Read every value below as a machine-learned estimate of what the stated method would give, not as a calculation or measurement. Some random noise has been added.

For an interface between IrGa (relaxed from COD 1523837) and SiGe(110) containing the Se_Si substitutional defect (remark: an idealized interface), the segregation energy per dopant atom expected from ML-r2SCAN is -2.01 eV.
Here the bulk-to-interface segregation energy for an interstitial Hf atom at the plane of contact between NbPtSi (relaxed from COD 1522281) and Ge(001) (remark: an idealized interface) is given by ML-r2SCAN as -3.9 eV.
For a single F interstitial at the junction of Os and Si(110) (remark: an idealized interface), we find the ML-r2SCAN interfacial segregation energy (energy at the preferred interface site, taking the semiconductor interior as zero) to be -1.8 eV.
ML-r2SCAN puts the bulk-to-interface segregation energy for the ErSi/SiGe(001) interface with Al at an interstitial site (remark: an idealized interface) at about -2.93 eV.
With ML-r2SCAN, the interfacial segregation energy for Mg on the Si sublattice sitting between the Hf5Ge3 film and the SiGe(110) surface (remark: an idealized interface) is about -1.84 eV.
Within the ML-r2SCAN approximation, the interfacial segregation energy for Cl at an interstitial site at the boundary between Si(110) and a film of La2Ni3 (relaxed from COD 1540869) (remark: an idealized interface) takes the value about -4.72 eV.
The best-site segregation energy for the Zn (hcp)/Si(001) heterointerface hosting substitutional Al (remark: an idealized interface), according to ML-r2SCAN, is -1.51 eV.
The ML-r2SCAN segregation energy for substitutional In placed at the TaB2 (AlB2 type)-on-Si(111) interface (remark: an idealized interface) is about -1.5 eV.
ML-r2SCAN puts the interfacial segregation energy (energy at the preferred interface site, taking the semiconductor interior as zero) for Ru at an interstitial site at the buried interface of Sc (hcp)-covered Ge(001) (remark: an idealized interface) at -2.1 eV.
At the ML-r2SCAN level, the interfacial segregation energy for the Yb3Ge5 (AlB2 type with ordered vacancies)/Ge(111) heterointerface hosting Sb on the Ge sublattice (remark: an idealized interface) is -0.97 eV.
Modelling NiZn on Si(001) with interstitial H at the interface (remark: an idealized interface) with ML-r2SCAN, one finds that the segregation energy (negative when the best interface site is more stable than a site inside the semiconductor) is -1.3 eV.
Applied to one Be atom in place of a host Si atom at the interface between Pt and Si(110) (remark: an idealized interface), ML-r2SCAN gives the segregation energy (negative when the best interface site is more stable than a site inside the semiconductor) as -2.4 eV.
System: the Na_i defect at an interface site in the TaIr3/Si(001) stack (remark: an idealized interface); functional: ML-r2SCAN; segregation energy: about -0.7 eV.
Based on ML-r2SCAN, the bulk-to-interface transfer energy (dopant energy at the best interface site minus that in the semiconductor) for In on the Si sublattice located at the SiGe(110)/W boundary (remark: an idealized interface) is estimated at -0.62 eV.
